Machine-learning estimates, not calculations

Within ML-HSE06, the La-on-Ga substitution and Y substituting for Ga side by side in InGaZnO4 in P2/m (an ordered alloy) is found to have a defect-pair binding energy for La_Ga(+1) + Y_Ga(+1) → La_Ga–Y_Ga(+2) of 0.1 eV.
Within ML-HSE06, the P_In-Na_i complex in bixbyite In2O3 is found to have a binding energy (positive if they attract) (P_In(0) + Na_i(+1) → P_In–Na_i(+1)) of 0.55 eV.
Within ML-estimated HSE06, the 1NN complex of Si at a site normally held by Ga with F occupying one As site in zinc-blende GaAs is found to have a complex binding energy with E_F at mid-gap of 0.43 eV.
The Si_O-Zn_Ga complex in β-Ga2O3 was studied in estimated HSE06, where its binding energy (positive if they attract) (Si_O(+4) + Zn_Ga(-1) → Si_O–Zn_Ga(+3)) equals 2.38 eV.